All results below come from a machine-learned surrogate that estimates what the named method would give; none is a calculation or measurement. Some random noise has been added.

Q: What is the ML-predicted hybrid DFT (HSE06) association energy (positive if bound) for neutral pair from neutral constituents for the (C_Te + Sb_Te) complex in zinc telluride (ZnTe) (F4̄3m)? A: about 0.3 eV.
The ML-predicted r2SCAN+rVV10 relaxed film-substrate work of separation for Na (110) deposited over boron at a dose of 2.7e14 cm^-2 on Ru-terminated caesium chloride-structured RuSi (111) (remark: this method has passed no lab check, and failed one on pairs that react) is about 1.6 J/m^2.
With ML-predicted DFT (r2SCAN), the relaxed work of separation for an interface holding 2.3 atoms/nm² of fluorine between Re (0001) and Pb-terminated tetragonal perovskite-structured PbTiO3 (100) (remark: not checked against measurements) is 0.40 J/m^2.
If you need the pair binding energy for neutral defects (positive = bound) for the Nb_i–Va_N complex in 2H-AlN, ML-predicted hybrid DFT (HSE06) gives 3.3 eV.
The entry for Co (0001) on zircon-structured ZrSiO4 (100) with 6.3 atoms/nm² of boron trapped beneath the film (remark: not checked against measurements) records the ML-predicted DFT (r2SCAN) interfacial work of separation (both surfaces relaxed, impurity retained by the one that binds it more strongly) as 1.1 J/m^2.
For the Ta_i defect at the Ge (111) face beneath a layer of NiSi2 (remark: an idealized interface), the ML-predicted DFT (r2SCAN) interfacial dopant segregation energy is about -4.2 eV.
The ML-predicted hybrid DFT (HSE06) number for the complex binding energy for neutral pair from neutral constituents (energy released on pairing) of the Mg_B–Taᵢ complex in cubic BN (F-43m) is 5.60 eV.
With exchange and correlation described by ML-predicted DFT (r2SCAN), the segregation energy (negative when the best interface site is more stable than a site inside the semiconductor) for gallium on a host lattice site at the Si (001) face beneath a layer of Cr3Si (remark: an idealized interface) is about -0.7 eV.
The entry for a single C3MgV defect in silicon records the ML-predicted hybrid DFT (HSE06) cluster binding energy (isolated neutral vacancy and dopants minus the neutral cluster) as 4.0 eV.
The value we adopt for the ML-predicted hybrid DFT (HSE06) E_bind (neutral pair from neutral constituents, positive if bound) of As on P's site next to Ti on In's site in zinc-blende InP (F-43m) is about 0.4 eV.
In the case of Ga on W's site next to interstitial Zr in 2H-WSe2 (P63/mmc), the Eb (neutral pair from neutral constituents, energy released on pairing) from ML-predicted hybrid DFT (HSE06) is 1.8 eV.
Note that the ML-predicted DFT (r2SCAN) segregation energy (energy change on moving the dopant from inside the semiconductor to its most stable interface site) for the Pt_i defect at the boundary between Si (001) and a film of Si0.9Ge0.1O2 (remark: an idealized interface; a learned potential made the glass) is 0.07 eV.
At the ML-predicted hybrid DFT (HSE06) level, the binding energy (positive if they attract) (between neutral defects) for the complex formed by Au replacing Ti and Sb replacing O in tetragonal strontium titanium oxide is 4.2 eV.
